ML-r2SCAN+U gives MgSbO(PO4) (C2/c) (remark: without LO-TO splitting) a highest zone-center phonon of 1108 cm-1.

ML-r2SCAN predicts that BaMg2ZnO4 (Cmcm) has an electron effective mass of 0.40 m_e.

ML-r2SCAN with HSE06 band edges predicts that Li on Be's site in Be2Ge2As3P (C2) (in the growth that favours it most) (remark: further charges may be stable) has a formation energy with Fermi level in mid gap of 0.78 eV.

ML-r2SCAN predicts that Rh4Y3Al(112) surface (P4/mmm, No. 123) has a surface energy of 1.48 J/m2.

an ML model of the study of a defect (r2SCAN, against HSE06's band edges) predicts that Be substituting for B in AgHg2BS4 (Pmn21, No. 31) (remark: further charges may be stable) has a defect's formation energy in mid-gap, under the growth that favours it of 0.50 eV.

ML-r2SCAN gives YCo2Ga (Pmma, No. 51) a predicted band gap of 0.00 eV.

ML-HSE06 predicts that Ni4ON2 (R3m, No. 160) has a predicted band gap of 0.00 eV.

ML-HSE06+D3 predicts that Nb4Mn5Se20S10 (C2, No. 5) has a formation energy of -0.62 eV/atom.

ML-r2SCAN predicts that La6PO12 (R-3, No. 148) has a plasma frequency of 0.67 eV.

ML-r2SCAN gives Np3As4 (I-43d, No. 220) a resistivity at 300 K of 150 μΩ cm.

ML-r2SCAN with HSE06 band edges gives antisite As on the O sublattice in NaCaAsO4 (Pnma, No. 62) (remark: further charges may be stable) a transition level above valence band (0/-1) of 3.95 eV.

ML-r2SCAN+rVV10 with HSE06 band edges gives a cubic KMgF3(110)/orthorhombic ZrGeTe4(010) junction a valence offset (film less substrate) of -5.76 eV.